Machine-learning estimates, not calculations

AgGaTe2(110) deposited on ScPdSb(110) by surrogate r²SCAN+rVV10 => separation work 1.6 J m⁻²
Mg(0001) deposited on NbIr(101) by surrogate r²SCAN+rVV10 => separation work 2.6 J m⁻²
P4/mmm Sr2Nb5O9(001) on Fm-3m ZrN(100) by surrogate r²SCAN+rVV10 => separation work 1.3 J m⁻²
YP(100) deposited on SrCaGe(001) by surrogate r²SCAN+rVV10 (remark: this method failed a lab check: work of separation) => separation work 0.9 J m⁻²